Estimates for ideal, clean interfaces

I4/m Ti5Se4(110) on Pnma GeS(100) by ML-r2SCAN+rVV10 (remark: this method failed a lab check: work of separation) -> interfacial work of separation 0.63 J/m2
I4/mmm OsAl2(101) on I41/a HfGeO4(112) by ML-r2SCAN+rVV10 -> interfacial work of separation 2.35 J/m2
α-Po(100) on top of orthorhombic Y3TaO7(010) by ML-r2SCAN+rVV10 (remark: this method failed a lab check: work of separation) -> interfacial work of separation 0.54 J/m2
cubic GaSb(110) on top of tetragonal Ba2PbO4(112) by ML-r2SCAN+rVV10 -> interfacial work of separation 1.4 J/m2
Im-3m Na(110) on P21 HfZrO4(001) [ferroelectric hafnia (100)] by ML-r2SCAN+rVV10 (remark: this method failed a lab check: work of separation) -> interfacial work of separation 0.97 J/m2
tetragonal VNi3(112) on top of rutile IrO2(100) by ML-r2SCAN+rVV10 -> interfacial work of separation 4.05 J/m2
cubic HoTl(110) on top of tetragonal BaO2(001) by ML-r2SCAN+rVV10 (remark: this method failed a lab check: work of separation) -> interfacial work of separation 3.64 J/m2
WB(112) (α-MoB type) covered by AgMg(110) by ML-r2SCAN+rVV10 (remark: this method has passed no lab check, and failed one on pairs that react) -> interfacial work of separation 2.46 J/m2
B2 VTc(110) on top of C15 YRh2(110) by ML-r2SCAN+rVV10 -> interfacial work of separation 4.66 J/m2
γ-AgI(110) on top of tetragonal Ca4Sb2O(001) by ML-r2SCAN+rVV10 -> interfacial work of separation 0.56 J/m2
orthorhombic Pt3Ge2(001) on top of cubic GeTe(111) by ML-r2SCAN+rVV10 (remark: this method failed a lab check: work of separation) -> interfacial work of separation 1.04 J/m2
1T'-MoTe2(001) on top of trigonal CaSb2O6(10-11) by ML-r2SCAN+rVV10 (remark: this method failed a lab check: work of separation) -> interfacial work of separation 0.31 J/m2
orthorhombic BaCu2Se2(001) on top of cubic MnS(100) by ML-r2SCAN+rVV10 -> interfacial work of separation 0.83 J/m2
orthorhombic HfTe5(010) on top of trigonal MgBr2(0001) by ML-r2SCAN+rVV10 (remark: this method failed a lab check: work of separation) -> interfacial work of separation 0.16 J/m2
tetragonal TiAl(110) on top of rhombohedral KYS2(0001) by ML-r2SCAN+rVV10 (remark: this method failed a lab check: work of separation) -> interfacial work of separation 0.27 J/m2
trigonal TiS2(0001) on top of orthorhombic PbCl2(001) by ML-r2SCAN+rVV10 -> interfacial work of separation 0.29 J/m2